| Formula | Space group | Functional | SOC-corrected r2SCAN band gap [eV] |
|---|---|---|---|
| trigonal CsAgSnF6 | P312, No. 149 | ML-r²SCAN + spin-orbit coupling | 3.0 |
| trigonal K4Rb3Na8Cl15 | P-3m1, No. 164 | ML-r²SCAN + spin-orbit coupling | 5.5 |
| Na4MgO3 | Cc | ML-r²SCAN + spin-orbit coupling | 2.5 |
| tetragonal Sn(BrO3)4 | P4/n, No. 85 | ML-r²SCAN + spin-orbit coupling | 3.5 |
| tetragonal ZnGaAlGeP4 | I-4, No. 82 | ML-r²SCAN + spin-orbit coupling | 1.5 |
| orthorhombic RbK2MgH4 | Cmcm, No. 63 | ML-r²SCAN + spin-orbit coupling | 0.6 |
| monoclinic Sn26H26Ru6SO19 | Cc, No. 9 | ML-r²SCAN + spin-orbit coupling | 1.7 |
| monoclinic TiSiGe3Se13 | Pm, No. 6 | ML-r²SCAN + spin-orbit coupling | 0.7 |
| rhombohedral RbSr3Be3(BO3)3F4 | R3m, No. 160 | ML-r²SCAN + spin-orbit coupling | 5.6 |
| tetragonal Ba2YTaO6 (barium yttrium tantalate) | I4/m, No. 87 | ML-r²SCAN + spin-orbit coupling | 4.0 |
| RbK5I6 | C2/m | ML-r²SCAN + spin-orbit coupling | 4.4 |
| rhombohedral ordered Na0.5K0.5BH4 | R-3m, No. 166 | ML-r²SCAN + spin-orbit coupling | 6.7 |
| monoclinic BeSe (beryllium selenide) | C2/c, No. 15 | ML-r²SCAN + spin-orbit coupling | 3.2 |
| orthorhombic Rb2Mo3O9(TeO3) | Immm, No. 71 | ML-r²SCAN + spin-orbit coupling | 2.7 |
| monoclinic Mg7Ge8Br22(Br2) | C2/m, No. 12 | ML-r²SCAN + spin-orbit coupling | 2.3 |
| orthorhombic BaPtO3 (barium platinate) | C2221, No. 20 | ML-r²SCAN + spin-orbit coupling | 1.8 |
| ZnSiAs2 | I-42d | ML-r²SCAN + spin-orbit coupling | 1.3 |
| C24H24I6N12O2 | P-1 | ML-r²SCAN + spin-orbit coupling | 1.2 |
| monoclinic CsNaSiSe2S | Cc, No. 9 | ML-r²SCAN + spin-orbit coupling | 3.0 |
| triclinic P15H17BiO4 | P-1, No. 2 | ML-r²SCAN + spin-orbit coupling | 2.0 |
| monoclinic Na3InSb2 | P21/c, No. 14 | ML-r²SCAN + spin-orbit coupling | 0.7 |
| tetragonal Cs2HgGeTe4 | I-42m, No. 121 | ML-r²SCAN + spin-orbit coupling | 0.6 |
| orthorhombic SrMgOS | Pca21, No. 29 | ML-r²SCAN + spin-orbit coupling | 3.6 |
| monoclinic C12H8F2O2S | C2/c, No. 15 | ML-r²SCAN + spin-orbit coupling | 3.9 |
| cubic ZrNiGe | F-43m, No. 216 | ML-r²SCAN + spin-orbit coupling | 0.8 |
| monoclinic Rb2(SH)I | P21/m, No. 11 | ML-r²SCAN + spin-orbit coupling | 3.9 |
| monoclinic HSc(TiO3)2 | C2/c, No. 15 | ML-r²SCAN + spin-orbit coupling | 3.9 |
| Li2HgCl4 | I-42m | ML-r²SCAN + spin-orbit coupling | 3.4 |
| monoclinic ordered HfSe0.5S2.5 | Pm, No. 6 | ML-r²SCAN + spin-orbit coupling | 1.2 |
| triclinic KLaTi2O6 | P-1, No. 2 | ML-r²SCAN + spin-orbit coupling | 3.4 |
| rhombohedral BaTiSb(VO4)3 | R3c, No. 161 | ML-r²SCAN + spin-orbit coupling | 2.6 |
| orthorhombic Li6Cd5Sn3Te14 | Iba2, No. 45 | ML-r²SCAN + spin-orbit coupling | 0.9 |